Task: estimate the ML model of a learned potential result for amorphous Si62La24Sc14 oxide.
Answer: mass density 3.52 g/cm^3

Q: What does ML-r²SCAN+rVV10 give for 2L-SrI2(H2O)2 (remark: this method failed a lab check)?
A: The interfacial work of separation is 0.408 J/m².

Task: estimate the ML-r²SCAN+rVV10 with HSE06 band edges result for a Rh-on-Cd substitution in Ga4CdSb4Se (space group R3m) (remark: further charges may be stable).
Answer: transition level ε(+/0) measured from the VBM 0.01 eV

Task: estimate the ML-r²SCAN and r²SCAN+rVV10 result for CdLi2GeTe2Se2 (space group C2).
Answer: total (electronic + ionic) dielectric constant 9.3